All results below come from a machine-learned surrogate that estimates what the named method would give; none is a calculation or measurement. Some random noise has been added.

What does estimated r²SCAN give for the segregation energy (energy change on moving the dopant from inside the semiconductor to its most stable interface site) of Ga substituting for Si at the CaGe/Si(001) interface (remark: an idealized interface)? -0.50 eV.
For the binding energy (positive if they attract) (between neutral defects) for H at an interstitial site next to Y at the Zn position in zinc-blende ZnSe, the estimated HSE value is about 1.5 eV.
This section concerns an overlayer of Rh(111) on Ta-terminated TaN(0001) (tungsten carbide structure) with an amount of P equivalent to 1/4 ML at the buried interface (remark: not checked against measurements), whose relaxed film-substrate work of separation in estimated r²SCAN is about 4.6 J/m2.
[estimated r²SCAN] The relaxed work of separation for RuAl(110) on VC(110) (rock salt structure) with Zr at a dose of 8.3e14 cm^-2 where the two meet (remark: not checked against measurements) is 3.6 J/m2.
